At the ML-DFT-r2SCAN level, RaRu2Zn (R3m) shows a B$_{0}$ of 65 GPa. At the ML model of a dielectric-dependent hybrid + spin-orbit coupling level, the β-Al$_{0.75}$In$_{0.25}$GaO$_{3}$–β-(Al$_{0.25}$Ga$_{0.75}$)$_{2}$O$_{3}$ heterointerface grown on β-Ga$_{2}$O$_{3}$(010) (remark: this method failed a lab check) shows a band offset CBM(β-Al$_{0.5}$Ga$_{1.5}$O$_{3}$) − CBM(β-Al$_{0.75}$In$_{0.25}$GaO$_{3}$) of -0.04 eV.